Predictions of a model fitted to DFT for possibly hypothetical materials.

Crystal & Symmetry & Method & Cohesive energy [eV/atom] \\
\hline
Ca10Al2In3Ru5O30 & No. 65 & ML-DFT (r2SCAN) & 5.38 \\
YbY2Re6O24 & No. 164 & ML-DFT (r2SCAN) & 6.04 \\
CoCuGe & No. 189 & ML-DFT (r2SCAN) & 4.14 \\
Ca3CrZn & No. 59 & ML-DFT (r2SCAN) & 2.32 \\
Ni2La2Al & No. 156 & ML-DFT (r2SCAN) & 4.57 \\
SiAg48Sn7GeAu7 & No. 161 & ML-DFT (r2SCAN) & 3.01 \\
Rb8Ag3Au9S10 & No. 173 & ML-r²SCAN+rVV10 & 3.39 \\
C12H10NiN8 & No. 148 & ML-r²SCAN+rVV10 & 5.07 \\